Values estimated by a neural network for real and hypothetical materials

[ML-r2SCAN] (001)-oriented Ca2IrAs surface (Cmcm): work function Φ = 3.15 eV
[ML-r2SCAN+rVV10] (001)-oriented TlKCdGeTe4 surface (P21/c): valence band maximum below the vacuum level = 4.84 eV
[ML-HSE06] Ni2GaRuO6 (C2/m): ε_inf = 6.29
[ML-r2SCAN] Zr3AlHSF12 (P-1) (remark: without LO-TO splitting): top zone-centre optical mode = 1751 cm^-1
[ML-HSE06] CsYTe2 (R-3m), (01-12) surface, from the bulk band edges: valence band maximum below the vacuum level = 4.60 eV
[ML-r2SCAN+rVV10] bilayer of Nb2GeTe4 (remark: this method failed a lab check): work of separation W_sep = 0.328 J/m^2
[ML-r2SCAN] Y5Ag3 (P4/mmm): shear modulus of elasticity = 28.2 GPa
[ML-r2SCAN+rVV10 with HSE06 band edges] NiSi(001) [Pnma]/Al2O3(01-12) [R-3c] contact, coincidence cell 4 (remark: this method failed a lab check): n-type barrier height = 3.57 eV
[ML-r2SCAN+rVV10 with HSE06 band edges] CuAu(101) on HfO2(210) (polar orthorhombic hafnia structure): n-type barrier height = 2.97 eV
[ML-r2SCAN] largely disordered Ni3Zr gate electrode on a-HfSiO4 (remark: a learned potential made the glass): unrelaxed work of separation = 2.52 J/m^2
[ML-r2SCAN+rVV10 with HSE06 band edges] In2Ir3Cl9 (C2/m), In vacancy (VIn), in the growth limit that most favours this defect (remark: further charges may be stable): defect formation energy E^f for a mid-gap Fermi level = -0.07 eV
[ML-HSE06] corundum-type Mg4Nb2O9, Ti replacing Nb (TiNb) (remark: further charges may be stable): transition level ε(0/1-) measured from the VBM = 0.91 eV